At the ML-r²SCAN level, Y$_{9}$Tm$_{3}$Sn$_{4}$Pt$_{28}$ (Cm) (remark: 4f levels left out) shows an estimated E$_{gap}$ of 0.00 eV.